Estimated by a model fitted to DFT

Formula; Functional; Remark; Work of separation [J/m²]
Pt(001) on ZrSiO4(101) (zircon structure); ML-predicted r2SCAN+rVV10; this method failed a lab check: a work of adhesion's change between two substrates; 1.51
GaAs(110) on PdSe2(001); ML-predicted r2SCAN+rVV10; -; 0.38
MnPd(001) on V5Si3(100); ML-predicted r2SCAN+rVV10; -; 4.1
NbPd3(001) on MgTiO3(10-14); ML-predicted r2SCAN+rVV10; this method failed a lab check: work of separation; 1.84
Rh(001)/Ti2N(101) (anti-rutile type); ML-predicted r2SCAN+rVV10; this method has passed no lab check, and failed one on pairs that react; 4.56
Ge(111) on MgO(100); ML-predicted r2SCAN+rVV10; -; 0.54
P63mc GaN(0001)A on P21/c Ag2SiS3(10-1); ML-predicted r2SCAN+rVV10; -; 0.93
Nb(110) on SrMoO4(112) (scheelite structure); ML-predicted r2SCAN+rVV10; this method failed a lab check: a work of adhesion's change between two substrates; 1.7